VRh<sub>3</sub>/6H-SiC (000-1) contact / ML-DFT-r2SCAN / interface energy 0.61 J/m²
NiPdInH<sub>2</sub> (space group P6<sub>3</sub>/mmc, No. 194) / ML-DFT-r2SCAN / bulk modulus 134 GPa
CsK2Au3Sb2 (space group R-3m), interstitial H / an ML model of the study of a defect (r²SCAN+rVV10, against HSE06's band edges) (remark: further charges may be stable) / defect's formation energy in mid-gap, under the growth that favours it 1.47 eV
a-ZrO<sub>2</sub>–In<sub>3</sub>Ni interface / ML-DFT-r2SCAN (remark: a learned potential made the glass) / unrelaxed work of separation 0.40 J/m²